## In2GaCo2Ru4 intermetallic (No. 31)
ML-r²SCAN results
mean interband ε2 from 800 to 2500 nm: 47